# Approximate values from a learned model

Within ML-r2SCAN meta-GGA, BaNb<sub>4</sub>Ge<sub>3</sub>Pt<sub>3</sub> (space group Immm, No. 71) is found to have a wavelength (dip in reflectance) of 574 nm.
Within ML-r²SCAN+U, Cr<sub>2</sub>NdIrO<sub>6</sub> (space group P4/mmm, No. 123) is found to have a wavelength (dip in reflectance) of 540 nm.
Au<sub>3</sub>Pt<sub>3</sub>Pd<sub>2</sub>FeAl (space group P-62m, No. 189) was studied in ML-r2SCAN meta-GGA, where its wavelength (dip in reflectance) equals 541 nm.
YMgSi (space group Cmcm) was studied in ML-r2SCAN meta-GGA, where its wavelength (dip in reflectance) equals 559 nm.
Pd<sub>5</sub>Ir<sub>5</sub>CaO (space group F-43m, No. 216) was studied in ML-r2SCAN meta-GGA, where its wavelength (dip in reflectance) equals 477 nm.
Within ML-r2SCAN meta-GGA, Zn<sub>4</sub>AuRu<sub>5</sub> (space group P4/mmm, No. 123) is found to have a wavelength (dip in reflectance) of 493 nm.
InPtSrBa (space group R3m, No. 160) was studied in ML-r²SCAN+rVV10, where its wavelength (dip in reflectance) equals 426 nm.
Y$_{2}$MnPt$_{9}$ (space group P4/mmm) was studied in ML-r2SCAN meta-GGA, where its wavelength (dip in reflectance) equals 698 nm.
Pd<sub>3</sub>ScNb<sub>4</sub> (space group Pm, No. 6) was studied in ML-r2SCAN meta-GGA, where its wavelength (dip in reflectance) equals 414 nm.
Within ML-r2SCAN meta-GGA, TiRuSm (space group Pnma, No. 62) is found to have a wavelength (dip in reflectance) of 539 nm.
RuTiMgAs<sub>2</sub> (space group I-4m2, No. 119) was studied in ML-r2SCAN meta-GGA, where its wavelength (dip in reflectance) equals 485 nm.
NiAl<sub>2</sub>Cr (space group P4/mmm, No. 123) was studied in ML-r2SCAN meta-GGA, where its wavelength (dip in reflectance) equals 534 nm.
V2AlN (space group R3m) was studied in ML-r2SCAN meta-GGA, where its wavelength (dip in reflectance) equals 592 nm.
Mg<sub>9</sub>Mn<sub>9</sub>Ga<sub>3</sub>PPd (space group P6<sub>3</sub>/mmc, No. 194) was studied in ML-r2SCAN meta-GGA, where its wavelength (dip in reflectance) equals 473 nm.
SnHgAg<sub>2</sub>Te<sub>2</sub>S<sub>2</sub> (space group Fmm2, No. 42) was studied in ML-r²SCAN+rVV10, where its wavelength (dip in reflectance) equals 522 nm.
IrRh<sub>4</sub>Hf<sub>5</sub> (space group P4/mmm, No. 123) was studied in ML-r2SCAN meta-GGA, where its wavelength (dip in reflectance) equals 484 nm.